In place of calculations or measurements, all entries below give a machine-learned model's estimate of what the named method would yield. Some random noise has been added.

The table lists the ML-predicted HSE06 association energy (energy released on pairing, with all species neutral) for the first-neighbour pair formed by interstitial Au and interstitial F in CeO2 (Fm-3m) as 0.8 eV.
For the defect-defect binding energy of a vacancy left by a missing O atom in rhombohedral LaAlO3 after capturing interstitial Fe (remark: all defects neutral), ML-predicted HSE06 yields about 2.0 eV.
Density functional theory with ML-predicted HSE06 puts the binding energy for H occupying one N site with the Bi-on-N substitution as its nearest neighbour in AlN (P63mc) (remark: all defects neutral) at 1.3 eV.
The ML-predicted HSE06 value of the neutral-pair binding energy (positive when the pair is more stable than its separate neutral parts) for an extra Li atom between lattice sites adjacent to one Cl atom in an interstitial position in Ga2O3 is about 2.28 eV.
The pair binding energy (neutral charge states, negative if unbound) for the 1NN complex of a single Au atom replacing B with F at a site normally held by N in cubic BN, according to ML-predicted HSE06, is 4.6 eV.
Within the ML-predicted HSE06 approximation, the neutral complex binding energy for the 1NN complex of substitutional Hf with a substitutional Mo atom in diamond takes the value -0.04 eV.
[ML-predicted HSE06] The pair binding energy for O at an interstitial site next to an interstitial B atom in zinc-blende ZnTe (remark: all defects neutral) is about 4.2 eV.
